Estimates for ideal, clean interfaces

{"compound": "IrO2 (101) [P42/mnm] on a SrF2 (111) [Fm-3m] substrate", "method": "ML-estimated r2SCAN+rVV10", "remark": "this method failed a lab check: work of separation", "ideal work of separation (W_sep) [J/m²]": 1.02}
{"compound": "YPt3 (111) [Pm-3m] on a Pd (100) [Fm-3m] substrate", "method": "ML-estimated r2SCAN+rVV10", "ideal work of separation (W_sep) [J/m²]": 3.5}
{"compound": "Ti3AlC (110) [Pm-3m] on a RbHoS2 (10-14) [R-3m] substrate", "method": "ML-estimated r2SCAN+rVV10", "remark": "this method failed a lab check: work of separation", "ideal work of separation (W_sep) [J/m²]": 1.88}
{"compound": "KZnF3 (110) [Pm-3m] on a Pr2O2Te (101) [I4/mmm] substrate", "method": "ML-estimated r2SCAN+rVV10", "ideal work of separation (W_sep) [J/m²]": 0.59}
{"compound": "Ta2N (10-10) [P-31m] on a Nb3Si (110) [P42/n] substrate", "method": "ML-estimated r2SCAN+rVV10", "ideal work of separation (W_sep) [J/m²]": 4.85}
{"compound": "Sc2C (0001) [P-3m1] on a ScPt3 (110) [Pm-3m] substrate", "method": "ML-estimated r2SCAN+rVV10", "ideal work of separation (W_sep) [J/m²]": 4.52}
{"compound": "P4/nmm LaSF(101) on Fdd2 Sr3P4(110)", "method": "ML-estimated r2SCAN+rVV10", "ideal work of separation (W_sep) [J/m²]": 0.99}
{"compound": "NbIr3 (110) [Pm-3m] on an AgAuF4 (110) [I4/mcm] substrate", "method": "ML-estimated r2SCAN+rVV10", "remark": "this method failed a lab check: work of separation", "ideal work of separation (W_sep) [J/m²]": 3.18}